Estimates for ideal, clean interfaces

When a film of Cu₂GeTe₃ (121) on rhombohedral MoS₂ (0001) is calculated with ML-estimated r²SCAN+rVV10 (remark: this method failed a lab check: work of separation), the ideal work of separation is 0.21 J/m^2.

When a film of PtSi (101) on Li₂CeP₂ (0001) is calculated with ML-estimated r²SCAN+rVV10 (remark: this method failed a lab check: work of separation), the ideal work of separation is 1.22 J/m^2.

When Im-3m Fe(111) on P-3m1 La2O3(0001) is calculated with ML-estimated r²SCAN+rVV10 (remark: this method failed a lab check: work of separation), the ideal work of separation is 1.96 J/m^2.

When a film of tetragonal PbTiO₃ (210) on Si (110) is calculated with ML-estimated r²SCAN+rVV10, the ideal work of separation is 1.77 J/m^2.

When a film of Sc₂C (0001) on TaSi₂ (0001) is calculated with ML-estimated r²SCAN+rVV10, the ideal work of separation is 3.59 J/m^2.

When a film of Ta (100) on TaS₃ (102̄) is calculated with ML-estimated r²SCAN+rVV10, the ideal work of separation is 3.22 J/m^2.

When P63/mmc Os(0001) on I41/amd BaCu2O2(001) is calculated with ML-estimated r²SCAN+rVV10 (remark: this method failed a lab check: work of separation), the ideal work of separation is 1.55 J/m^2.

We ran ML-estimated r²SCAN+rVV10 on a film of PdSi (101) on ScS (100) and found that its ideal work of separation is 1.46 J/m^2.

We ran ML-estimated r²SCAN+rVV10 on a film of BaH₂ (001) on AgLaOS (001) and found that its ideal work of separation is 1.63 J/m^2.

When Sn(100) on RuO2(110) (rutile structure) is calculated with ML-estimated r²SCAN+rVV10 (remark: this method has passed no lab check, and failed one on pairs that react), the ideal work of separation is 1.68 J/m^2.

We ran ML-estimated r²SCAN+rVV10 on a film of CuAu₃ (111) on Pd₃Sn (111) and found that its ideal work of separation is 2.72 J/m^2.

We ran ML-estimated r²SCAN+rVV10 on F-43m BAs(110) on Pnma SnSe(100) and found that its ideal work of separation is 0.4 J/m^2.

When a film of HfSi₂ (021) on AlAs (110) is calculated with ML-estimated r²SCAN+rVV10 (remark: this method failed a lab check: work of separation), the ideal work of separation is 1.21 J/m^2.

We ran ML-estimated r²SCAN+rVV10 on a film of PdGe (111) on PaN (100) and found that its ideal work of separation is 2.45 J/m^2.

We ran ML-estimated r²SCAN+rVV10 on a film of Pd₂₀Te₇ (011̄2) on Gd₃BiO₃ (100) (remark: this method failed a lab check: work of separation) and found that its ideal work of separation is 1.65 J/m^2.

We ran ML-estimated r²SCAN+rVV10 on a film of SrNbO₃ (100) on Bi₂In₄S₉ (001) (remark: this method failed a lab check: work of separation) and found that its ideal work of separation is 1.99 J/m^2.

We ran ML-estimated r²SCAN+rVV10 on a film of TiSi (110) on Cs (110) and found that its ideal work of separation is 0.85 J/m^2.

We ran ML-estimated r²SCAN+rVV10 on a film of NbAs (101) on HoRh (100) and found that its ideal work of separation is 3.76 J/m^2.

We ran ML-estimated r²SCAN+rVV10 on a film of Mg₂GeO₄ (110) on MgV₂O₆ (001) and found that its ideal work of separation is 1.07 J/m^2.

We ran ML-estimated r²SCAN+rVV10 on a film of ZnAl₂O₄ (110) on LaLuO₃ (100) and found that its ideal work of separation is 2.8 J/m^2.

When W(110) on MoB2(01−12) (rhombohedral MoB2 structure) is calculated with ML-estimated r²SCAN+rVV10 (remark: this method has passed no lab check, and failed one on pairs that react), the ideal work of separation is 4.45 J/m^2.

When R3m GeTe(11-20) on Fm-3m SnF3(110) is calculated with ML-estimated r²SCAN+rVV10, the ideal work of separation is 0.39 J/m^2.

When a film of NdSe (100) on BaMg₂Sb₂ (0001) is calculated with ML-estimated r²SCAN+rVV10 (remark: this method failed a lab check: work of separation), the ideal work of separation is 0.84 J/m^2.

We ran ML-estimated r²SCAN+rVV10 on a film of AcOBr (001) on IrF₃ (101̄1) and found that its ideal work of separation is 0.65 J/m^2.

We ran ML-estimated r²SCAN+rVV10 on a film of Y₂BiO₂ (101) on PdHg (101) and found that its ideal work of separation is 1.1 J/m^2.

We ran ML-estimated r²SCAN+rVV10 on a film of SrPd₂ (100) on Ca₃WO₆ (010) (remark: this method failed a lab check: work of separation) and found that its ideal work of separation is 1.33 J/m^2.

We ran ML-estimated r²SCAN+rVV10 on a film of cubic CsPbBr₃ (100) on ZnTe (110) and found that its ideal work of separation is 0.37 J/m^2.

We ran ML-estimated r²SCAN+rVV10 on a film of ferroelectric orthorhombic ZrO₂ (210) on SrCO₃ (001) and found that its ideal work of separation is 1.41 J/m^2.

When Fd-3m YPt2(111) on C2/m Nb6C5(021) is calculated with ML-estimated r²SCAN+rVV10, the ideal work of separation is 3.74 J/m^2.

We ran ML-estimated r²SCAN+rVV10 on a film of V₃B₂ (100) on Ba₃P₄ (110) (remark: this method failed a lab check: work of separation) and found that its ideal work of separation is 2.9 J/m^2.

When a film of Ba₃SnO (100) on CuGaS₂ (110) is calculated with ML-estimated r²SCAN+rVV10 (remark: this method failed a lab check: work of separation), the ideal work of separation is 1.56 J/m^2.

We ran ML-estimated r²SCAN+rVV10 on a film of hexagonal Co (101̄0) on Li (100) and found that its ideal work of separation is 2.29 J/m^2.